Estimates, from a fitted model

# ML-estimated volume per atom [Å³ per atom]; ML-estimated point of fusion [kelvin]
NbInPd₂Au₃, 16.74 1300
SrNbZnAsO₇, 13.54 1400
Ba₂FeOsO₆, 13.22 1800
CeHfF₇ (P2₁, No. 4), 16.20 1300
Y₉Sb₅O₅ (P4/n, No. 85), 22.5 2100
Rb₂PtBr₆, 31.6 800
Co3Sn1.7In0.3S2, 15.74 1200
NdHg₅IO₁₁, 15.64 1100
Sr₃V₆Cu₃SnO₂₂, 13.77 1500
K2RbI3, 46.0 860
Rb8PtO6, 22.6 1000
Na₂Mg₃Te₃H₁₀O₁₈, 9.45 950
K2Na4NiSn2As4, 26.7 920
CsNbGeO₅, 16.10 1500
MoO₂Cl₂ (P2₁/c, No. 14), 21.3 510
RbCo, 39.5 660